- FrRhCd3 (Cmcm): ML-r2SCAN net magnetic moment μ 0.000 μB per atom
- YTmZrNb2PtO12 (Pnma): ML-r2SCAN c-axis electron effective mass 1.92 m_0